Estimated by a model fitted to DFT

formula  theory  work of separation [J/m²]
CaSe(100) (Fm-3m) with a GaSb(100) (F-43m) overlayer  ML-estimated r2SCAN+rVV10  0.7